Sn₂In₂O₇ (C2/m, #12); ML-r2SCANh, of the electrons alone, at long wavelengths; birefringence Δn 0.043
K₂RbSeF (Pna2₁, #33); ML-DFT-r2SCAN; birefringence Δn 0.054